Compound; Method; Remark; Result
non-crystalline SiAlSrYOx (Si:Al:Sr:Y = 53:21:15:11); ML-r2SCAN; a learned potential made the glass; estimated band gap (tail states included) 4.55 eV
amorphous Sb58Ga42 oxide; ML-HSE06; a learned potential made the glass; estimated band gap (tail states included) 3.56 eV
amorphous As20Ga5S75; ML-r2SCAN+D3; a learned potential made the glass; estimated energy gap excluding band tails 1.95 eV
non-crystalline Si-Ta-O-N (cation ratio Si:Ta = 89:11, N/(N+O) = 0.2); ML-r2SCAN; a learned potential made the glass; estimated band gap (tail states included) 2.71 eV
non-crystalline Si-Sc-O-N (cation ratio Si:Sc = 94:6, N/(N+O) = 0.36); ML-r2SCAN; a learned potential made the glass; estimated band gap (tail states included) 3.22 eV
non-crystalline AlTaScOx (Al:Ta:Sc = 56:39:5); ML-HSE06; a learned potential made the glass; estimated band gap (tail states included) 4.97 eV
amorphous Ge oxide; ML-HSE06; a learned potential made the glass; estimated band gap (tail states included) 4.85 eV
non-crystalline As–Sb–Se–S (32 at.% As, 14 at.% Sb, 49 at.% Se and 5 at.% S); ML-HSE06; a learned potential made the glass; estimated energy gap excluding band tails 2.05 eV
non-crystalline TaSiTiOx (Ta:Si:Ti = 50:29:21); ML-r2SCAN; a learned potential made the glass; estimated band gap (tail states included) 3.38 eV
non-crystalline As–Se–S (14 at.% As, 42 at.% Se and 44 at.% S); ML-HSE06; a learned potential made the glass; estimated energy gap excluding band tails 2.51 eV
non-crystalline AlScTiSiOx (Al:Sc:Ti:Si = 56:30:9:5); ML-r2SCAN; a learned potential made the glass; estimated band gap (tail states included) 3.37 eV
amorphous Si85Ta15 oxide; ML-r2SCAN; a learned potential made the glass; estimated band gap (tail states included) 4.47 eV
non-crystalline AlTaYGeOx (Al:Ta:Y:Ge = 56:25:16:3); ML-HSE06; a learned potential made the glass; estimated band gap (tail states included) 5.11 eV
amorphous Si60Mg23Sc17 oxide; ML-HSE06; a learned potential made the glass; estimated band gap (tail states included) 5.60 eV
non-crystalline SiYScOx (Si:Y:Sc = 71:20:9); ML-r2SCAN; a learned potential made the glass; estimated band gap (tail states included) 4.65 eV
non-crystalline Ge-Al-O-N (cation ratio Ge:Al = 73:27, N/(N+O) = 0.37); ML-r2SCAN; a learned potential made the glass; estimated band gap (tail states included) 2.76 eV
non-crystalline Ge–As–Se (19 at.% Ge, 47 at.% As and 34 at.% Se); ML-HSE06; a learned potential made the glass; estimated energy gap excluding band tails 1.83 eV
non-crystalline Y-Si-Ti-O-N (cation ratio Y:Si:Ti = 54:36:10, N/(N+O) = 0.1); ML-r2SCAN; a learned potential made the glass; estimated band gap (tail states included) 3.04 eV
non-crystalline Ge–Sb–S (23 at.% Ge, 12 at.% Sb and 65 at.% S); ML-HSE06; a learned potential made the glass; estimated energy gap excluding band tails 2.94 eV
non-crystalline Ge–Si–Sb–Te–S (13 at.% Ge, 14 at.% Si, 11 at.% Sb, 32 at.% Te and 30 at.% S); ML-r2SCAN+D3; a learned potential made the glass; estimated energy gap excluding band tails 1.47 eV
non-crystalline silicon titanium oxide (Si0.78Ti0.22O2); ML-HSE06; a learned potential made the glass; estimated band gap (tail states included) 5.07 eV
non-crystalline SiAlYOx (Si:Al:Y = 46:36:18); ML-r2SCAN; a learned potential made the glass; estimated band gap (tail states included) 4.58 eV
non-crystalline Te–Se (78 at.% Te and 22 at.% Se); ML-r2SCAN+D3; a learned potential made the glass; estimated energy gap excluding band tails 0.87 eV
amorphous Ge13Sb25Se51Te11; ML-r2SCAN+D3; a learned potential made the glass; estimated energy gap excluding band tails 1.52 eV
amorphous Si49Al36La15 oxynitride with 21% N; ML-HSE06; a learned potential made the glass; estimated band gap (tail states included) 4.50 eV
non-crystalline Si-Mg-O-N (cation ratio Si:Mg = 78:22, N/(N+O) = 0.37); ML-r2SCAN; a learned potential made the glass; estimated band gap (tail states included) 3.45 eV
non-crystalline Ga–Ge–S (19 at.% Ga, 37 at.% Ge and 44 at.% S); ML-r2SCAN+D3; a learned potential made the glass; estimated energy gap excluding band tails 1.60 eV
non-crystalline Si–Sb–Se (14 at.% Si, 10 at.% Sb and 76 at.% Se); ML-HSE06; a learned potential made the glass; estimated energy gap excluding band tails 2.15 eV
non-crystalline YScTiSiOx (Y:Sc:Ti:Si = 70:20:6:4); ML-r2SCAN; a learned potential made the glass; estimated band gap (tail states included) 3.70 eV
non-crystalline Si–As–S (11 at.% Si, 22 at.% As and 67 at.% S); ML-HSE06; a learned potential made the glass; estimated energy gap excluding band tails 3.07 eV
amorphous Al43Sb35Y22 oxynitride with 6% N; ML-r2SCAN; a learned potential made the glass; estimated band gap (tail states included) 3.00 eV
amorphous Al36Ta31Si23Y10 oxide; ML-r2SCAN; a learned potential made the glass; estimated band gap (tail states included) 3.91 eV